Values estimated by a neural network for possibly hypothetical materials (not first-principles results).

ML-r2SCAN+rVV10 gives amorphous tantalum titanium lanthanum oxide (Ti/(Ta+Ti+La) = 0.07, La/(Ta+Ti+La) = 0.04) (remark: a learned potential made the glass) a density of 7.3 g/cm³.